Compound; Functional; Remark; Work of separation [J/m2]
bilayer HfSnSe4; ML-r²SCAN+rVV10; this method failed a lab check; 0.286